* face-centered cubic Pt, Ge as a dilute alloying solute: ML-DFT-r2SCAN E_sol relative to the pure solute element -0.72 eV